Within ML-DFT-HSE06, the (120) surface of triclinic Hf₃Tm₄O₁₂ in P1̄ (from the bulk band edges) (remark: 4f levels left out) is found to have an ionization potential of 7.44 eV. Within ML-r2SCAN+rVV10, amorphous Si57Zr22Mg21 oxynitride with 19% N (remark: a learned potential made the glass) is found to have a formation energy of -2.73 eV/atom.